According to ML-hybrid DFT (HSE06), C<sub>13</sub>H<sub>11</sub>ClO<sub>3</sub> (space group R-3, #148) has a predicted E<sub>gap</sub> of 4.00 eV.
At the ML-hybrid DFT (HSE06) level, CsNiPu<sub>2</sub>S<sub>4</sub> (space group Cmcm, #63) shows a predicted E<sub>gap</sub> of 0.00 eV.
According to ML-hybrid DFT (HSE06), GdCu<sub>11</sub>(BO<sub>4</sub>)(PO<sub>4</sub>)<sub>3</sub> (space group Cm, #8) has a predicted E<sub>gap</sub> of 1.89 eV.
At the ML-hybrid DFT (HSE06) level, sodium selenite (Na<sub>2</sub>SeO<sub>3</sub>) (space group P2<sub>1</sub>/c, #14) shows a predicted E<sub>gap</sub> of 5.61 eV.
According to ML-DD-r2SCANH with spin-orbit coupling, VIrO<sub>4</sub> (space group Pbcn, #60) has a predicted E<sub>gap</sub> of 0.86 eV.
At the ML model of an optimally tuned hybrid with spin-orbit coupling level, MnMgTe2 (space group I-42d) shows a predicted E<sub>gap</sub> of 3.53 eV.
At the ML-hybrid DFT (HSE06) level, K4SrIr3O12 (space group R-3m) shows a predicted E<sub>gap</sub> of 1.39 eV.
According to ML-hybrid DFT (HSE06), Y<sub>4</sub>ScSb<sub>5</sub> (space group I4/mmm, #139) has a predicted E<sub>gap</sub> of 0.00 eV.
According to ML-hybrid DFT (HSE06), BaPb<sub>2</sub>As<sub>2</sub> (space group P1, #1) has a predicted E<sub>gap</sub> of 0.45 eV.
According to ML-hybrid DFT (HSE06), Sc2OSe2 (space group Immm) has a predicted E<sub>gap</sub> of 1.72 eV.
At the ML-hybrid DFT (HSE06) level, Hf7SnO16 (space group P-1) shows a predicted E<sub>gap</sub> of 5.25 eV.
At the ML-hybrid DFT (HSE06) level, AgZnAlO<sub>3</sub> (space group P2<sub>1</sub>, #4) shows a predicted E<sub>gap</sub> of 2.36 eV.
According to ML-hybrid DFT (HSE06), B<sub>5</sub>H<sub>9</sub>Br<sub>4</sub>FeN<sub>2</sub> (space group P2<sub>1</sub>, #4) has a predicted E<sub>gap</sub> of 3.70 eV.
At the ML-hybrid DFT (HSE06) level, C<sub>11</sub>Ag<sub>21</sub>SnO<sub>6</sub> (space group P-1, #2) shows a predicted E<sub>gap</sub> of 0.00 eV.
At the ML-hybrid DFT (HSE06) level, CaNaScCl<sub>6</sub> (space group P-31c, #163) shows a predicted E<sub>gap</sub> of 5.53 eV.
At the ML-GW (G₀W₀@r2SCAN) level, PrBi<sub>2</sub>O<sub>4</sub>Br (space group P4/mmm, #123) (remark: 4f levels left out) shows a predicted E<sub>gap</sub> of 2.53 eV.